According to ML-r2SCAN+U, Y9ErMn7TlO27 (Pm, #6) (at 300 K) has a κ_lat of 2.6 W m-1 K-1.

At the ML-r2SCAN meta-GGA level, K3Lu(PO4)2 (P21/m, #11) (at 300 K) shows a κ_lat of 1.2 W m-1 K-1.

At the ML-r2SCAN meta-GGA level, MgScRhS4 (Imma) (at 300 K) shows a κ_lat of 14 W m-1 K-1.

At the ML-r2SCAN meta-GGA level, In2Rh4O9 (I4mm, #107) (at 300 K) shows a κ_lat of 10 W m-1 K-1.

According to ML-r2SCAN+U, perovskite GdCrO3 (at 300 K) has a κ_lat of 10 W m-1 K-1.

At the ML-r2SCAN meta-GGA level, SrFe2Ge2O8 (I212121, #24) (at 300 K) shows a κ_lat of 1.5 W m-1 K-1.

At the ML-r2SCAN meta-GGA level, BaLaInO4 (P21/c) (at 300 K) shows a κ_lat of 1.9 W m-1 K-1.

According to ML-r2SCAN+rVV10, Sr2AsCl (R-3m, #166) (at 300 K) has a κ_lat of 2.2 W m-1 K-1.

At the ML-r2SCAN+rVV10 level, Ge2LaInTe4 (P-3m1, #164) (at 300 K) shows a κ_lat of 1.2 W m-1 K-1.

At the ML-r2SCAN meta-GGA level, CsTa3Zn4GeO14 (R3, #146) (at 300 K) shows a κ_lat of 2.6 W m-1 K-1.

According to ML-r2SCAN+U, CeH2CAs2O6 (C2/m, #12) (at 300 K) has a κ_lat of 3.0 W m-1 K-1.

According to ML-r2SCAN+U, MgPtBr6 (R-3, #148) (at 300 K) has a κ_lat of 1.9 W m-1 K-1.

According to ML-r2SCAN meta-GGA, MgZn3S4 (Pmn21, #31) (at 300 K) has a κ_lat of 17 W m-1 K-1.

According to ML-r2SCAN meta-GGA, HfI2Br (C2/m, #12) (at 300 K) has a κ_lat of 1.6 W m-1 K-1.

At the ML-r2SCAN meta-GGA level, K2PdF6 (Cc) (at 300 K) shows a κ_lat of 0.8 W m-1 K-1.

According to ML-r2SCAN meta-GGA, LiAlSi3O8 (P-1, #2) (at 300 K) has a κ_lat of 2.4 W m-1 K-1.

At the ML-r2SCAN+U level, V2NiAs2N2O15 (P21/c, #14) (at 300 K) shows a κ_lat of 1.9 W m-1 K-1.

At the ML-r2SCAN meta-GGA level, NaAlTe2O8 (C2/c, #15) (at 300 K) shows a κ_lat of 5 W m-1 K-1.

According to ML-r2SCAN+U, Mn3Bi2Si3O12 (Ia-3d, #230) (at 300 K) has a κ_lat of 1.2 W m-1 K-1.

At the ML-r2SCAN meta-GGA level, TbNdAt2O2 (P63mc, #186) (at 300 K) shows a κ_lat of 4 W m-1 K-1.

According to ML-r2SCAN+U, RbLiMnO2 (C2/m) (at 300 K) has a κ_lat of 2.2 W m-1 K-1.

At the ML-r2SCAN meta-GGA level, MgAl8As4WO22 (P-1, #2) (at 300 K) shows a κ_lat of 10 W m-1 K-1.

At the ML-r2SCAN+U level, Sc7Fe5Cu2O19 (P42/nmc, #137) (at 300 K) shows a κ_lat of 5 W m-1 K-1.

At the ML-r2SCAN meta-GGA level, BeIn2TiO6 (R3, #146) (at 300 K) shows a κ_lat of 7 W m-1 K-1.

At the ML-r2SCAN meta-GGA level, BaCaF4 (R-3m, #166) (at 300 K) shows a κ_lat of 3.0 W m-1 K-1.

According to ML-r2SCAN+U, CoVO4 (Pnma, #62) (at 300 K) has a κ_lat of 20 W m-1 K-1.

At the ML-r2SCAN+rVV10 level, KNdP4O12 (C2/c) (at 300 K) shows a κ_lat of 1.2 W m-1 K-1.

According to ML-r2SCAN meta-GGA, Zn(OCs)F (Pnma, #62) (at 300 K) has a κ_lat of 1.0 W m-1 K-1.

At the ML-r2SCAN+rVV10 level, BaThInP3 (Cmcm) (at 300 K) shows a κ_lat of 3.0 W m-1 K-1.

According to ML-r2SCAN meta-GGA, SnTiO4 (P-1, #2) (at 300 K) has a κ_lat of 9 W m-1 K-1.

According to ML-r2SCAN meta-GGA, ZnP4 (Cmcm, #63) (at 300 K) has a κ_lat of 3.0 W m-1 K-1.

According to ML-r2SCAN+U, Co2(SbO4)Cl (P21/m, #11) (at 300 K) has a κ_lat of 4 W m-1 K-1.